Estimates, from a fitted model

For each compound: ML-estimated fundamental gap [eV]; ML-estimated room-temperature thermal conductivity [W/(m K)]; ML-estimated bulk modulus [GPa]
As$_{2}$Se$_{5}$ | 1.80, 1.33, 14
ZnIn$_{2}$Se$_{2.92}$Te$_{1.08}$ | 1.73, 1.81, 36
strontium manganese tantalum sulfide (Sr$_{3}$MnTa$_{2}$S$_{9}$) | 1.55, 0.84, 57
CaZn1.9Mg0.1Sb2 | 0.28, 2.08, 50
GeSbS3 | 1.91, 1.46, 23
Ca$_{2}$FeI$_{0.05}$Br$_{0.95}$O$_{3}$ | 2.17, 4.37, 76
ScPS | 0.98, 6.0, 110
Er2(WO4)3 | 3.91, 2.41, 73
Cd0.77Zn0.23O (space group Fm-3m) | 2.54, 4.50, 150
C$_{6}$H$_{13}$O$_{7}$Cl$_{3}$ | 6.33, 1.91, 12
Sr2Zn2GdSb4Ag | 0.54, 0.92, 46
lutetium dysprosium vanadium oxide (Lu$_{0.2}$Dy$_{0.8}$VO$_{4}$) | 3.65, 6.8, 130
Rb$_{2}$SnBr$_{5.8}$I$_{0.2}$ | 2.63, 0.54, 12
RbMnB$_{3}$C$_{3}$ | 1.25, 20.7, 100
NaFePbS3 | 1.10, 1.33, 32
CoIn$_{2}$S$_{2.8}$Se$_{1.2}$ | 1.47, 2.29, 41
Mg$_{6}$SSe$_{5}$ (space group No. 12) | 4.29, 2.64, 65
potassium lanthanum selenide (KLaSe$_{3}$) | 1.79, 1.06, 31
Sr0.9Cd0.1Ca5Te6 | 3.37, 2.57, 40
B$_{0.15}$Al$_{0.85}$Sb | 1.26, 10.1, 62
NaYSSe | 3.47, 3.15, 45
Rb0.04Tl0.96AgSe | 0.78, 0.239, 39
CsTl6AgPt3O13 | 1.62, 1.13, 65
strontium aluminum arsenide (Sr$_{3}$Al$_{3}$As$_{5}$) | 1.50, 2.44, 51